Surrogate-model predictions

Within ML-estimated r2SCAN+rVV10, the CuZn(110)/Si3N4(10−10) (β-silicon nitride type) interface (remark: this method failed its lab check) is found to have an ideal work of separation of 1.56 J/m².
Within ML-estimated r2SCAN+rVV10, ScVO4(100) with a Nb5B6(010) overlayer (remark: this method failed a lab check: work of separation) is found to have an ideal work of separation of 2.56 J/m².
Ni(111) with a TaSi2(10-10) overlayer was studied in ML-estimated r2SCAN+rVV10, where its ideal work of separation equals 4.22 J/m².
Within ML-estimated r2SCAN+rVV10, Ta(110) with a CoSn(10-10) overlayer is found to have an ideal work of separation of 3.81 J/m².
Within ML-estimated r2SCAN+rVV10, Na3OCl(110) with a HfS3(001) overlayer is found to have an ideal work of separation of 0.39 J/m².
P4/mmm CuAu(101) on P6/mmm NbB2(10-11) was studied in ML-estimated r2SCAN+rVV10, where its ideal work of separation equals 2.57 J/m².
Within ML-estimated r2SCAN+rVV10, Y6WO12(01-12) with a Mn2Au(001) overlayer (remark: this method failed a lab check: work of separation) is found to have an ideal work of separation of 1.45 J/m².
Within ML-estimated r2SCAN+rVV10, Be2C(111) with an AgI(111)A overlayer is found to have an ideal work of separation of 0.45 J/m².